Machine-learning estimates, not calculations

Q: What does ML-r2SCAN+rVV10 give for I41md NbP(103) on Pnma ZrPtGe(001)?
A: The ideal work of separation is 2.84 J m⁻².

Task: estimate the ML-r2SCAN+rVV10 result for PrPt2 (111) on rhombohedral InSe (0001) (remark: this method failed a lab check: work of separation).
Answer: ideal work of separation 1.42 J m⁻²

Task: estimate the ML-r2SCAN+rVV10 result for Mo5Si3 (101) on CaMg2Sb2 (0001) (remark: this method failed a lab check: work of separation).
Answer: ideal work of separation 1.7 J m⁻²

Task: estimate the ML-r2SCAN+rVV10 result for Fd-3m Ge(100) on Fm-3m AgBr(110).
Answer: ideal work of separation 1.17 J m⁻²

Q: What does ML-r2SCAN+rVV10 give for ErMg (110) on BaI2 (100) (remark: this method failed a lab check: work of separation)?
A: The ideal work of separation is 0.79 J m⁻².

Task: estimate the ML-r2SCAN+rVV10 result for Fe (110) on TiGa3 (101).
Answer: ideal work of separation 3.84 J m⁻²

Task: estimate the ML-r2SCAN+rVV10 result for Co2Si (001) on Zn (10-10).
Answer: ideal work of separation 2.77 J m⁻²

Q: What does ML-r2SCAN+rVV10 give for Ti (10-10) on TiTe2 (0001)?
A: The ideal work of separation is 2.13 J m⁻².

Q: What does ML-r2SCAN+rVV10 give for Ta2GaC (0001) on RbYS2 (10-11) (remark: this method failed a lab check: work of separation)?
A: The ideal work of separation is 1.29 J m⁻².

Q: What does ML-r2SCAN+rVV10 give for OsAl2 (001) on MgH2 (100)?
A: The ideal work of separation is 1.32 J m⁻².

Q: What does ML-r2SCAN+rVV10 give for Pnnm CaCl2(110) on I4/mmm La2O2Te(103)?
A: The ideal work of separation is 0.67 J m⁻².

Q: What does ML-r2SCAN+rVV10 give for Bi2O2Se (112) on SrMg2As2 (10-11)?
A: The ideal work of separation is 0.85 J m⁻².